Machine-learning estimates, not calculations

Q: What does ML-predicted HSE06 give for C on Si's site next to Ti on Si's site in 4H-SiC (P63mc)?
A: The binding energy for (C_Si–Ti_Si)^{-} from C_Si^{0} + Ti_Si^{-} (isolated defects minus complex) is 0.26 eV.

Q: What does ML-estimated HSE06 give for Zr_Hf-As_Hf in monoclinic HfO2 (P2_1/c)?
A: The binding energy for (As_Hf–Zr_Hf)^{-} from As_Hf^{-} + Zr_Hf^{0} (isolated defects minus complex) is 0.04 eV.